Surrogate-model predictions

Task: estimate the ML-estimated HSE06 result for Cu on Hf's site next to Re on Hf's site in ferroelectric orthorhombic HfO2.
Answer: binding energy (positive if they attract) (Cu_Hf(-3) + Re_Hf(+1) → Cu_Hf–Re_Hf(-2)) 0.81 eV